Machine-learning estimates, not calculations

At the ML-estimated HSE06 level, Na on Hf's site next to W on Hf's site in monoclinic HfO2 (remark: shallow levels aren't counted) shows a thermodynamic -3/-4 level above the valence band of 5.67 eV.
At the surrogate HSE06 level, Li on Hf's site next to Si on Hf's site in Hf0.5Zr0.5O2 in hafnia's polar orthorhombic form, with Hf and Zr in alternate (001) planes (remark: shallow levels aren't counted) shows a position of the -1/-3 level above the VBM of 1.81 eV.
At the ML-HSE06 level, N on the O sublattice directly beside the C_O substitutional defect in beta-Ga2O3 (remark: shallow levels aren't counted) shows a transition level above valence band (+3/+1) of 2.63 eV.
At the estimated HSE06 level, the Li_Ga-Zr_Ga pair in wurtzite GaN shows a binding energy (attraction positive) for Li_Ga(0) + Zr_Ga(+1) → Li_Ga–Zr_Ga(+1) of 0.28 eV.
At the ML-estimated r2SCAN level, the Sn_C–V_C complex with charge 0 in SiC (P63mc) (4H) shows a migration barrier of 5.77 eV.
At the ML-HSE06 level, mobile interstitial Pd carrying total charge +3 in α-Al2O3 shows an energy barrier for diffusion (excluding formation) of 3.31 eV.
According to surrogate r2SCAN, interstitial Ru atoms in the 0 charge state in ZnO (P63mc) (wurtzite) has a migration enthalpy of 1.23 eV.
According to estimated HSE06, the nearest-neighbour configuration of Li substituting for Al and Ba on the Al sublattice in wurtzite AlN (P63mc) (remark: shallow levels aren't counted) has a CBM-referenced depth of ε(+2/+1) of 5.48 eV.